Machine-learning estimates, not calculations

With surrogate r2SCAN+rVV10, we obtain for ZrC(100) (Fm-3m) deposited on WSi2(110) (I4/mmm) a work of separation W_sep of 2.73 J m⁻².
With surrogate r2SCAN+rVV10, we obtain for P-6m2 NbN(10-10) on R-3m KNdTe2(10-11) (remark: this method failed a lab check: work of separation) a work of separation W_sep of 0.46 J m⁻².
With surrogate r2SCAN+rVV10, we obtain for CaSe(100) (Fm-3m) deposited on KLaTe2(10-14) (R-3m) a work of separation W_sep of 0.39 J m⁻².
Calculations on CrSb(10-10) (P6_3/mmc) deposited on Ta2C(01-11) (P-3m1) with surrogate r2SCAN+rVV10 yield a work of separation W_sep of 2.84 J m⁻².
Calculations on Sr2Sn(100) (Pnma) deposited on AlP(110) (F-43m) with surrogate r2SCAN+rVV10 yield a work of separation W_sep of 0.84 J m⁻².
Calculations on Ni2Ge(001) (Pnma) deposited on LuMg(110) (Pm-3m) with surrogate r2SCAN+rVV10 yield a work of separation W_sep of 4.06 J m⁻².
Calculations on La2O3(110) (Ia-3) deposited on Cu3NbSe4(110) (P-43m) with surrogate r2SCAN+rVV10 yield a work of separation W_sep of 1.02 J m⁻².
Calculations on PtTe2(0001) (P-3m1) deposited on YAlO3(110) (Pnma) with surrogate r2SCAN+rVV10 (remark: this method failed a lab check: work of separation) yield a work of separation W_sep of 0.38 J m⁻².
With surrogate r2SCAN+rVV10, we obtain for Pm-3m HoTl(100) on P63mc GaN(11-20) (remark: this method failed a lab check: work of separation) a work of separation W_sep of 3.04 J m⁻².
With surrogate r2SCAN+rVV10, we obtain for V3B2(201) (P4/mbm) deposited on Al(100) (Fm-3m) a work of separation W_sep of 3.68 J m⁻².
With surrogate r2SCAN+rVV10, we obtain for Cmcm NiB(111) on Ia-3 La2O3(110) (remark: this method failed a lab check: work of separation) a work of separation W_sep of 0.88 J m⁻².
With surrogate r2SCAN+rVV10, we obtain for TiH2(101) (I4/mmm) deposited on HfSiO4(110) (I4_1/amd) (remark: this method failed a lab check: work of separation) a work of separation W_sep of 0.95 J m⁻².